compound & space group & method & remark & result \\
\hline
amorphous Si$_{31}$S$_{69}$ & - & an ML model of a learned potential & - & mass density 1.8 g/cm³ \\
MgS$_{0.5625}$Se$_{0.1875}$Te$_{0.25}$/AlSb$_{0.625}$P$_{0.375}$ heterostructure on GaAs(001) & - & ML-HSE06+SOC & this method failed a lab check & E$_{c}$(second layer) - E$_{c}$(first layer) -0.3 eV \\
amorphous Nb$_{0.6}$N$_{0.4}$O$_{2.5}$–4H-SiC interface & - & ML-r²SCAN with hybrid band edges & a learned potential made the glass; this method failed a lab check & electron injection barrier 0.1 eV \\
Mg$_{2}$Zn$_{2}$In$_{3}$Rh$_{5}$Se$_{16}$ & P2/m & ML-DFT (r2SCAN) & - & E$_{form}$ -0.7 eV atom⁻¹ \\
monolayer GaS on Mo(111) & - & ML-r²SCAN+rVV10 & - & unrelaxed work of separation W$_{sep}$ 2.6 J m-2 \\
Zn3Mn on amorphous Al2O3 & - & ML-DFT (r2SCAN) & a learned potential made the glass; this method failed a lab check & effective work function 3.8 eV \\
La(111) on AlF3(01−12) (rhombohedral trifluoride structure) & - & ML-r²SCAN+rVV10 with HSE06 band edges & - & Schottky barrier to the conduction band 2.3 eV \\
Tl$_{6}$RhSBr$_{3}$F$_{10}$ & Amm2 & ML-r²SCAN and r²SCAN+rVV10 & - & static k value 17 \\
Ag$_{2}$CaSnSe$_{3}$S & Pmn2$_{1}$ & ML-DFT (r2SCAN) & - & high-frequency dielectric constant ε$_{∞}$ (r2SCAN) 6.6 \\
Mg2NbN3 & C2/c & ML-DFT (r2SCAN) & - & electron effective mass m* 0.7 m_0 \\
NaGdAs$_{2}$O$_{7}$ & C2 & ML-hybrid DFT (HSE06) & - & electronic dielectric constant 2.9 \\
MgScAlIn5Pd2 & P-4 & ML-DFT (r2SCAN) & - & electrical resistivity at 300 K 22 μΩ cm \\